Rough figures, taken from calculations and perturbed at random

At the approximate HSE06 level, a nearest-neighbor pair of a tungsten atom occupying a hafnium site and a silicon atom occupying a hafnium site in monoclinic HfO2 shows a +2/+1 charge-state transition energy above the VBM of 3.54 eV.